In₀.₈₁₂₅Ga₀.₁₈₇₅As/In₀.₂₅Al₀.₇₅As₀.₅₆₂₅Sb₀.₄₃₇₅, strained to In₀.₁₂₅Al₀.₈₇₅Sb (001) by ML-HSE06 + SOC (remark: this method failed a lab check) → hole barrier from the first layer into the second 0.02 eV
In₀.₉₃₇₅Al₀.₀₆₂₅As₀.₉₃₇₅Sb₀.₀₆₂₅/In₀.₂₅Al₀.₇₅As₀.₁₈₇₅Sb₀.₈₁₂₅, strained to GaSb (110) by ML-HSE06 + SOC (remark: this method failed a lab check) → hole barrier from the first layer into the second -0.24 eV
Ge₀.₉₃₇₅Sn₀.₀₆₂₅/GaAs₀.₇₅Sb₀.₂₅, strained to AlAs (001) by ML-HSE06 + SOC (remark: this method failed a lab check) → hole barrier from the first layer into the second 0.35 eV
In₀.₁₂₅Al₀.₈₁₂₅Ga₀.₀₆₂₅Sb/InAs₀.₈₁₂₅P₀.₁₈₇₅, strained to GaSb (001) by ML-HSE06 + SOC (remark: this method failed a lab check) → hole barrier from the first layer into the second 0.37 eV